# Estimates from a network trained on simulations

According to ML-r2SCAN, a (100)-oriented surface of Rh$_4$Pt$_3$SrO$_{12}$ (space group Im$\bar{3}$) has a work function of 4.75 eV.

According to ML-r2SCAN, a (0001)-oriented surface of Ga$_4$Fe$_2$Zr$_3$ (space group P6/mmm) has a work function of 3.84 eV.

At the ML-r2SCAN level, the (112) surface of RhCoP (space group P42/mmc) shows a work function of 4.77 eV.

At the ML-r2SCAN+rVV10 level, the (11-24) surface of CuRh3 (space group P63/mmc) shows a work function of 5.04 eV.